# Machine-learning estimates for real and hypothetical materials (not first-principles results)

Zr3Os3Si2H (R-3m), (11-23) surface by ML-DFT (r2SCAN) → surface energy 2.1 J/m2
Sc5ZrSn3 (P63/mcm), (10-11) surface by ML-DFT (r2SCAN) → surface energy 1.3 J/m2